Surrogate-model predictions

When iron interstitial migration in 3C-CSi (space group F$\bar{4}$3m, #216) (3+ charge state) is calculated with surrogate HSE, the migration barrier is 3.07 eV.
We ran ML-predicted HSE on Va$_{Y}$-mediated Ba$_{Y}$ diffusion in bixbyite O$_3$Y$_2$ (space group Ia$\bar{3}$, #206) (4- charge state) and found that its migration barrier is 2.66 eV.